Compound  Functional  Dens. [g/cm^3]
amorphous Ge15Si8Te77  an ML model of a learned potential  5.13
amorphous Si89Mo11 oxide  an ML model of a learned potential  2.38